FeAu2Ga3 (space group P4/mmm), (103) surface | an ML model of the study of adsorption in HSE06+D4 (starting from r2SCAN's structures) | HSE06-D4 Ead of H -0.16 eV
DyNiIn4 (space group Cmcm), (112) surface | ML-r²SCAN | meta-GGA (r2SCAN) adsorption energy for *H -0.58 eV
TaPd6Sn5 (space group Cmmm), (010) surface | ML-RPBE | OH adsorption energy using the revised PBE functional of Hammer, Hansen and Nørskov 0.31 eV
CuPb2 (space group Fm-3m), (210) surface | ML-RPBE | HCOO adsorption energy using the revised PBE functional of Hammer, Hansen and Nørskov -0.76 eV
Co2PtCu2Al5 (space group P3m1), (01-12) surface | ML-r²SCAN | *CH3 adsorption energy ΔE from r2SCAN 0.45 eV
HfOs (space group Pm-3m), (111) surface | an ML model of the study of adsorption in HSE06 (starting from r2SCAN's structures) | HSE06 adsorption energy of H -1.15 eV
SrCuGe3 (space group I4mm), (001) surface | ML-RPBE | OOH adsorption energy using the revised PBE functional of Hammer, Hansen and Nørskov 2.36 eV
MgCuGe2O6 (space group C2/c), (221) surface | an ML model of the study of adsorption in HSE06+D4 (starting from r2SCAN's structures) | HSE06-D4 Ead of O 3.38 eV
CdBiTe3Pd3Rh3O9 (space group Cmmm), (010) surface | ML-RPBE | RPBE adsorption energy of N 2.14 eV
titanium (Ti) (space group P63/mmc), (0001) surface | ML-RPBE | OH adsorption energy using the revised PBE functional of Hammer, Hansen and Nørskov -2.32 eV
CoRu5 (space group P-6m2), (0001) surface | ML-RPBE | RPBE adsorption energy of O -0.28 eV
Sc3RhC4 (space group C2/m), (010) surface | ML-RPBE | CO adsorption energy using the revised PBE functional of Hammer, Hansen and Nørskov -1.65 eV